Estimated by a model fitted to DFT

monoclinic HfO2 (P21/c), As on Hf's site next to Fe on Hf's site
functional: ML-estimated HSE06
binding energy (positive if they attract) (As_Hf(-1) + Fe_Hf(-2) → As_Hf–Fe_Hf(-3)): -0.11 eV

β-silicon carbide, Be–B defect pair (Be_i–B_C)
functional: estimated HSE06
binding energy (positive if they attract) (Fermi level at the valence band's top): 1.26 eV